Values estimated by a neural network for possibly hypothetical materials

According to ML-HSE06, on the structure from r2SCAN, Hf3Al6Cu2PbO20 [P21, #4] has a high-frequency dielectric constant (HSE06) of 4.83. At the ML-HSE06 level, ordered K2Te0.25S0.75 [P1, #1] shows a high-frequency dielectric constant of 3.07. At the ML-r2SCAN level, GaAl7Te16O44 [Immm, #71] shows a high-frequency dielectric constant of 4.39. According to ML-r2SCAN, BaHgSiSe4 [Pnn2] has a high-frequency dielectric constant of 6.11. According to ML-r2SCAN, CdIn2AgAuS5 [P21, #4] has a r2SCAN-calculated ε_inf of 6.45. At the ML-HSE06 level, Mg2ZnTeO6 [Pna21, #33] shows a high-frequency dielectric constant of 3.31. At the ML-r2SCAN level, SnC2O4 [P42/mbc, #135] shows a high-frequency dielectric constant of 3.34. At the ML-HSE06 level, barium zinc selenide (BaZnSe2) [P3121, #152] shows a high-frequency dielectric constant of 5.55.